Within ML-HSE06, an Al-for-Zn substitution (AlZn) in rhombohedral ZnGeO3 (R-3) (remark: further charges may be stable) is found to have an E(+1/0) - E_VBM of 4.50 eV.
Interstitial P (P_i) in tetragonal MgGeP2 (I-42d) was studied in ML-HSE06 (remark: further charges may be stable), where its E(+1/0) - E_VBM equals 0.86 eV.
A F vacancy (VF) in monoclinic Hf3Ni3SeOF12 (C2/c) was studied in ML-HSE06 (remark: further charges may be stable), where its E(+1/0) - E_VBM equals 1.81 eV.
An Er-for-Zn substitution (ErZn) in tetragonal Na2Zn7Sn2As8 (P42/nmc) was studied in ML-HSE06 (remark: further charges may be stable; 4f levels left out), where its E(+1/0) - E_VBM equals 0.55 eV.
Within ML-HSE06, a Br-for-Se substitution (BrSe) in cubic BiRhSe (P213) (remark: further charges may be stable) is found to have an E(+1/0) - E_VBM of 0.67 eV.
Within ML-HSE06, a Li-for-Zn substitution (LiZn) in orthorhombic CdZnS2 (Pna21) (remark: further charges may be stable) is found to have an E(+1/0) - E_VBM of 0.17 eV.
Interstitial Mg (Mg_i) in monoclinic MgCrO4 (P2/c) was studied in ML-HSE06 (remark: further charges may be stable), where its E(+1/0) - E_VBM equals 1.95 eV.
Within ML-r²SCAN+rVV10 with HSE06 band edges, Sb on the S site (SbS) in monoclinic Sb2S3 (P2/c) (remark: further charges may be stable) is found to have an E(+1/0) - E_VBM of 0.92 eV.
Sc on Ti's site in SrSc2TiS6 (P-31m) was studied in ML-HSE06 (remark: further charges may be stable), where its E(+1/0) - E_VBM equals 0.06 eV.
Within ML-r²SCAN with HSE06 band edges, an O vacancy (VO) in trigonal CsAcMo2O8 (P-3m1) (remark: further charges may be stable) is found to have an E(+1/0) - E_VBM of 4.14 eV.
Within ML-r²SCAN with HSE06 band edges, a S-for-F substitution (SF) in monoclinic LiAuF4 (C2/c) (remark: further charges may be stable) is found to have an E(+1/0) - E_VBM of 1.92 eV.
Within ML-r²SCAN with HSE06 band edges, Cu on Sb's site in Cu16SbP15N32 (I-4) (remark: further charges may be stable) is found to have an E(+1/0) - E_VBM of 0.42 eV.